The numbers that follow are not calculations or measurements: all are machine-learned estimates of what the specified method would give. Some random noise has been added.

Within the estimated HSE06 approximation, the binding energy for an extra Li atom between lattice sites with the Li_i defect as its nearest neighbour in germanium (remark: all defects neutral) takes the value about 0.5 eV.
Using estimated HSE06, we find that the neutral complex binding energy for the first-neighbour pair formed by Pt at an interstitial site and a single Sr atom replacing Si in SiGe, ordered as zinc blende (the real alloy is random) is about 2.4 eV.
With exchange and correlation described by estimated HSE06, the pair stabilization energy (energy saved by combining two neutral defects into a neutral complex) for one vanadium atom in an interstitial position with Hf occupying one Si site as its nearest neighbour in SiGe (F-43m) is 1.0 eV.
When substitutional P on the Ge site directly beside a single C atom replacing Si in SiGe (remark: all defects neutral) is treated with estimated HSE06, the defect-pair binding energy is about 0.01 eV.
The entry for a single Ga2SnV defect in Ge (Fd-3m) records the estimated HSE06 vacancy-dopant cluster binding energy (amount by which the neutral cluster lies below all its isolated neutral parts) as 2.0 eV.
Estimated HSE06 puts the interstitial detachment energy (cost of moving the added interstitial far from the cluster, all species neutral) for the Ti interstitial attached to the vacancy-dopant cluster BV in Ge at 4.0 eV.
Checked the estimated HSE06 interstitial trapping energy (energy before capture minus energy after, neutral charge states throughout) for the Ga3V complex in silicon with interstitial H attached and got 2.1 eV.
For the Co-on-Si substitution in the first coordination shell of a single Co interstitial in SiGe (remark: all defects neutral), we find the estimated HSE06 pair binding energy to be 1.58 eV.
With estimated HSE06, the neutral-pair binding energy for La occupying one Ge site with one Hf atom in an interstitial position as its nearest neighbour in SiGe, ordered as zinc blende (the real alloy is random) is 2.56 eV.
Next is a pair of adjacent defects in germanium comprising a substitutional Mn atom and Ta on a host lattice site, where estimated HSE06 puts the pair binding energy (energy of the isolated neutral defects minus that of the neutral pair) at 2.4 eV.
Estimated HSE06 interstitial detachment energy (cost of moving the added interstitial far from the cluster, all species neutral) for S at an interstitial site bound to a monovacancy with three Ge substituted in its first shell in Si (Fd-3m): 4.9 eV.
Q: What is the estimated HSE06 total cluster binding energy for the vacancy-dopant cluster SP3V in germanium (remark: all defects neutral)? A: 6.5 eV.
